Properties predicted by machine learning for possibly hypothetical materials (not simulated directly).

With ML-r2SCAN, we obtain for Al5Pd5Ru4Au6 in P-43m a position of the reflectivity dip of 467 nm.
With ML-r2SCAN, we obtain for FeMgAl4Ga2 in P4/mmm a position of the reflectivity dip of 590 nm.